Predictions of a model fitted to DFT.

CdGeTeO6 (P-31c) | ML-r2SCAN+U | phonon free energy at 50 K 74.7 meV atom⁻¹